Machine-learning estimates, not calculations

wurtzite AlN, N_i defect immediately neighbouring Mg substituting for Al | ML-predicted HSE06 | E_B (neutral) 2.57 eV
HfO2 in Pca21, N on O's site next to Sn on Hf's site | ML-estimated HSE06 | binding energy at E_F = the conduction band's bottom -0.36 eV